# Machine-learning estimates for known or invented materials

formula, space group, case, method, result
Au11Cu7Co7Sc3Y21, Pmmn, -, ML-DFT-r2SCAN, smallest principal plasma frequency 1.35 eV
HfRh, Pm-3m, -, ML-DFT-r2SCAN, reflectance trough wavelength 504 nm
Ca3Ta4HIr2C2, Pnma, -, ML-DFT-r2SCAN, log-log slope of magnetic moment versus volume 2.42
LiSi3SeNO4, P2_1, -, ML-DFT-r2SCAN, r2SCAN Eg w/o SOC 4.69 eV
PtInCl7, P2_1, -, ML-DFT-r2SCAN, TD derived from the average phonon frequency 356 K
Ga2MgSeS3, P1, -, ML-DFT-r2SCAN, F_vib(200 K) 21.4 meV/atom
cuspidine-type Ga2La4O9, -, -, ML-r2SCAN shifted to the HSE06 gap + spin-orbit coupling, optical anisotropy Δn in the long-wavelength limit 0.0169
CuBiO3, R3, at 300 K, ML-DFT-r2SCAN, median velocity of the phonons responsible for heat conduction 2.22 km s⁻¹